Estimated by a model fitted to DFT

Crystal & Theory & Remark & W$_{sep}$ [J/m^2] \\
\hline
Pm-3n Nb3Pt(100) on P21/c TaON(100) & ML-estimated r²SCAN+rVV10 & this method failed a lab check: work of separation & 3.26 \\
Fddd RuGa2(001) on Fd-3m Co3O4(100) & ML-estimated r²SCAN+rVV10 & - & 2.77 \\
monoclinic Ni$_3$Sn$_4$ (001) grown on rhombohedral LiRhO$_2$ (10$\bar{1}$4) & ML-estimated r²SCAN+rVV10 & this method failed a lab check: work of separation & 1.71 \\
rhombohedral MoB$_2$ (10$\bar{1}$1) grown on cubic VN (100) & ML-estimated r²SCAN+rVV10 & - & 2.75 \\
anti-ThCr2Si2-type Gd$_2$BiO$_2$ (001) grown on C15 ScNi$_2$ (110) & ML-estimated r²SCAN+rVV10 & - & 2.71 \\
tetragonal V$_3$B$_2$ (201) grown on hexagonal Sc$_5$Si$_3$ (10$\bar{1}$0) & ML-estimated r²SCAN+rVV10 & - & 4.17 \\
tetragonal Cu$_2$ZnSnSe$_4$ (100) grown on chalcopyrite MgGeAs$_2$ (100) & ML-estimated r²SCAN+rVV10 & - & 1.44 \\
orthorhombic Mo$_2$C (010) grown on antifluorite Be$_2$C (111) & ML-estimated r²SCAN+rVV10 & this method failed a lab check: work of separation & 2.57 \\